These calculated values have been blurred a little, so none is exact.

Note on the Si_{Hf}–v_{O} complex in HZO (HfZrO4) (Pc, an ordered alloy): metastable ε(+/0) − E_v with approximate HSE06 is about 4.0 eV.
For the N_{Se}–v_{Zn} complex in zinc selenide (ZnSe) (remark: the host may rearrange around N_Se–v_Zn(+1); the host may rearrange around N_Se–v_Zn(0); N_Se–v_Zn can rearrange into a lower defect), the approximate HSE06 metastable ε(+/0) − E_v is about 1.2 eV.
Going by approximate HSE06, the metastable ε(−/2−) − E_v for the Sr_{Hf}–Zr_{Hf} complex in ferroelectric orthorhombic hafnium oxide should be about 1.54 eV.
Method: approximate r²SCAN; property: metastable acceptor ionization energy (0/−); structure: the Si_{N}–Ti_{Si} complex in β-silicon nitride; value: about 3.1 eV.
The metastable ε(+/0) − E_v for the Al_{Ga}–v_{O} complex in monoclinic gallium oxide, according to approximate HSE06, is about 2.20 eV.
[approximate r²SCAN] The metastable acceptor ionization energy (0/−) for v_{Si} in sinoite (disilicon dinitride oxide) (remark: v_Si can rearrange into a lower defect) is about 1.51 eV.
The approximate HSE06 data give the metastable acceptor ionization energy (0/−) for the H_{i}–O_{i} complex in polar orthorhombic hafnium oxide (Pca21) as 1.43 eV.
The table lists the approximate PBE0 metastable ε(+/0) − E_v for O vacancy in β-Ga2O3 (C2/m) as about 2.53 eV.
